{"compound": "AlN(000-1) with a Ta5B6 overlayer", "method": "ML-r²SCAN", "interface energy [J/m²]": 2.90}
{"compound": "ZnTe(110) with a CaBi2 overlayer", "method": "ML-r²SCAN", "interface energy [J/m²]": -0.53}
{"compound": "TaPt3 on AlGaN2(10-10)", "method": "ML-r²SCAN", "interface energy [J/m²]": 1.80}
{"compound": "Si(001) with a ScNi overlayer, with Ba segregated at the interface", "method": "ML-r²SCAN", "interface energy [J/m²]": -0.30}
{"compound": "InAs(001) with an YC2 overlayer", "method": "ML-r²SCAN", "interface energy [J/m²]": -0.32}
{"compound": "In2AsP(001) with an Au overlayer", "method": "ML-r²SCAN", "interface energy [J/m²]": 0.44}
{"compound": "YAg on 3C-SiC(001)", "method": "ML-r²SCAN", "interface energy [J/m²]": 1.37}
{"compound": "CdZnTe2(110) with a Pt3Ga overlayer", "method": "ML-r²SCAN", "interface energy [J/m²]": 0.73}
{"compound": "GaAs(110) with a HfRh3 overlayer", "method": "ML-r²SCAN", "interface energy [J/m²]": 0.37}
{"compound": "Ga2AsSb(110) with a Gd overlayer", "method": "ML-r²SCAN", "interface energy [J/m²]": -3.16}
{"compound": "H-terminated diamond(001) with a TiSe overlayer", "method": "ML-r²SCAN", "interface energy [J/m²]": 0.98}
{"compound": "AlP(001) with a VSn2 overlayer", "method": "ML-r²SCAN", "interface energy [J/m²]": 0.98}
{"compound": "AlGaN2(000-1) with a MgEr overlayer", "method": "ML-r²SCAN", "interface energy [J/m²]": -0.99}
{"compound": "GaN(0001) with a ZrW2 overlayer", "method": "ML-r²SCAN", "interface energy [J/m²]": -1.40}
{"compound": "CdS(10-10) with a Rh2Si overlayer", "method": "ML-r²SCAN", "interface energy [J/m²]": 1.24}
{"compound": "4H-SiC(0001) with a Li overlayer", "method": "ML-r²SCAN", "interface energy [J/m²]": 1.21}